Machine-learning estimates, not calculations

Si on N's site next to interstitial vanadium (V, which isn't a vacancy) in β-Si3N4 (P63/m) was studied in ML-predicted HSE06, where its binding energy (positive if they attract) (Si_N(+2) + vanadium_i(+2) → Si_N–vanadium_i(+4)) equals -0.35 eV.